Estimates, from a fitted model

Near room temperature, the ML-estimated band gap of Zn0.55S0.82Ga0.45P0.18 is 2.54 electron volts.

Mn0.1Mg0.9SnO3 (manganese magnesium tin oxide), ML-estimated fundamental band gap: 3.76 eV (RT)

The room-temperature ML-estimated E_g of KCo2Bi7O14 (potassium cobalt bismuth oxide) is 3.71 eV.

Chapter 3 focuses on GaSb0.84As0.16, with an ML-estimated band gap of 0.10 electronvolts.

The room-temperature ML-estimated band-gap energy of BiMnSe2F is 1.44 eV.

Na1.96Cs0.04TeWO6 possesses an ML-estimated band gap energy of 3.69 electron volts.

Nominal ML-estimated band gap of SbSe4Tl3: 1.89 eV

Figure 3. Structure of Li2Na2SnSe4, whose ML-estimated bandgap is 1.84 eV.